Surrogate-model predictions

Calculations on Zr2Ni(110) (I4/mcm)/YAg(110) (Pm-3m) with surrogate r2SCAN+rVV10 yield an interfacial work of separation of 2.52 J m-2.

Calculations on La(001) on HfSiO4(101) (zircon structure) with surrogate r2SCAN+rVV10 (remark: this method failed a lab check: a work of adhesion's change between two substrates) yield an interfacial work of separation of 1.83 J m-2.

With surrogate r2SCAN+rVV10, we obtain for Nb(110) (Im-3m)/HfTe5(021) (Cmcm) an interfacial work of separation of 2.15 J m-2.

With surrogate r2SCAN+rVV10, we obtain for Mo3B2(110) (P4/mbm)/MoS2(0001) (P63/mmc) (remark: this method failed a lab check: work of separation) an interfacial work of separation of 1.67 J m-2.